## NbS on Si(110), with segregated Te
ML-DFT-r2SCAN results
interfacial energy γ: 0.70 J/m2

## VIr on InAs(110)
ML-DFT-r2SCAN results
interfacial energy γ: 1.19 J/m2

## Nb3Au/diamond(111) Schottky junction
ML-DFT-r2SCAN results
interfacial energy γ: 3.08 J/m2

## Ni2In/AlGaN2(0001) Schottky junction
ML-DFT-r2SCAN results
interfacial energy γ: 1.10 J/m2

## WIr/Cd2SeTe(001) Schottky junction
ML-DFT-r2SCAN results
interfacial energy γ: 1.49 J/m2

## Sr on InGaAs2(001)
ML-DFT-r2SCAN results
interfacial energy γ: -3.04 J/m2

## YZn12/Ge(110) Schottky junction
ML-DFT-r2SCAN results
interfacial energy γ: 0.75 J/m2

## RuB2/diamond(111) Schottky junction
ML-DFT-r2SCAN results
interfacial energy γ: 3.56 J/m2

## PdH/Cd2SeTe(001) Schottky junction
ML-DFT-r2SCAN results
interfacial energy γ: 0.23 J/m2

## RhSn2/BeTe(110) Schottky junction
ML-DFT-r2SCAN results
interfacial energy γ: 0.93 J/m2

## MoIr3/AlGaN2(000-1) Schottky junction
ML-DFT-r2SCAN results
interfacial energy γ: 2.13 J/m2

## Ti3Sb on GaAs(001)
ML-DFT-r2SCAN results
interfacial energy γ: -0.05 J/m2